Estimates for ideal, clean interfaces

ML-r2SCAN+rVV10 predicts that ErMg(110)/LaCuO3(10-14) has a work per unit area to separate the interface into two free surfaces of 6.49 J/m^2.

ML-r2SCAN+rVV10 gives Ti3AlN(111)/BaNbO3(100) a work per unit area to separate the interface into two free surfaces of 2.78 J/m^2.

ML-r2SCAN+rVV10 predicts that CdCN2(01-12)/BaSnF6(11-20) has a work per unit area to separate the interface into two free surfaces of 0.51 J/m^2.

ML-r2SCAN+rVV10 gives P6/mmm HfB2(10-11) on P63/mmc Co(10-10) a work per unit area to separate the interface into two free surfaces of 3.84 J/m^2.

ML-r2SCAN+rVV10 gives ZrSi2(010)/ScB2(0001) a work per unit area to separate the interface into two free surfaces of 4.55 J/m^2.

ML-r2SCAN+rVV10 gives Fm-3m Pd(100) on P63/mmc SrCuAs(0001) (remark: this method failed a lab check: work of separation) a work per unit area to separate the interface into two free surfaces of 1.4 J/m^2.

ML-r2SCAN+rVV10 gives Pm-3m ZrRu(100) on Fd-3m Ge(110) (remark: this method failed a lab check: work of separation) a work per unit area to separate the interface into two free surfaces of 4.19 J/m^2.

ML-r2SCAN+rVV10 predicts that Nb5B6(010)/LaTe(100) has a work per unit area to separate the interface into two free surfaces of 2.33 J/m^2.